Learned estimates of DFT results:

## tetragonal Tl2RbSn2Br7 [No. 139]
ML-r2SCAN+rVV10 results
E_form: -1.04 eV/atom

## rhombohedral CsTlPtSnO4 [No. 146]
ML-HSE06 results
E_form: -1.08 eV/atom

## triclinic C16Br21ClORu [No. 2]
ML-r2SCAN+rVV10 results
E_form: 0.03 eV/atom

## BaMn2Pd3 [P6/mmm]
ML-r²SCAN results
E_form: -0.46 eV/atom